Rough figures, taken from calculations and perturbed at random

compound; system; method; remark; stabilization energy of the pair in O_C(+1) + N_i(-1) → O_C–N_i(0) [eV]
4H-SiC; O on C's site next to interstitial N; approximate HSE06; "O_C–N_i(0) can rearrange into a lower defect; O_C–N_i can rearrange into a lower defect; N_i can rearrange into a lower defect"; 3.4